Estimated by a model fitted to DFT

{"compound": "Pm-3m LaCd(110) on Pm-3m ThRh3(110)", "method": "surrogate r2SCAN+rVV10", "ideal work of separation [J/m^2]": 4.07}